formula	space group	case	theory	remark	ionization energy [eV]
indium metaphosphate	No. 9	(13-3) facet	ML-r2SCAN+D4	-	7.54
BaSn2As4	Fddd	(001) surface	ML-r2SCAN+rVV10	-	3.15
calcium pyroniobate	No. 62	(011) facet	ML-r2SCAN+rVV10	-	6.11
CaMg2Se3	P-3m1	(01-13) surface	ML-r2SCAN meta-GGA	-	5.21
BaBi2N2O9	Cmc21	(110) surface	ML-r2SCAN meta-GGA	-	6.41
SrKB3O6	No. 20	(110) facet	ML-r2SCAN meta-GGA	-	5.20
CoCr7Nd8O24	No. 2	(10-1) facet	ML-r2SCAN+U	4f levels left out	4.83
PbGeSe2	No. 166	(0001) facet	ML-r2SCAN+rVV10	-	4.28
terbium(III) telluride	No. 167	(0001) facet	ML-r2SCAN meta-GGA	4f levels left out	6.31
AlBiO4	No. 109	(100) facet	ML-r2SCAN+U+rVV10	-	7.66
Ga7Ag16TlB8O32	No. 1	(10-1) facet	ML-r2SCAN meta-GGA	-	5.49
LaY(BO3)2	R-3	(10-14) surface	ML-r2SCAN meta-GGA	-	6.02
BiCa2Ba2AsO	No. 12	(110) facet	ML-r2SCAN meta-GGA	-	2.44
AuCs4I3	No. 65	(111) facet	ML-r2SCAN meta-GGA	-	4.74
SnMg4As4	No. 62	(101) facet	ML-r2SCAN meta-GGA	-	4.30
Al2PI2Br	No. 122	(110) facet	ML-r2SCAN+rVV10	-	6.18